In contrast, InNb has an ML-estimated Debye θ of 298 K.